Neural-network predictions for possibly hypothetical materials (not first-principles results)

[ML-r2SCAN] Co6Ga5 (C2/m), (110) surface: workfunction = 4.5 eV
[ML-r2SCAN] Pd₅GaSc₂(112̄) (C2/m): workfunction = 4.2 eV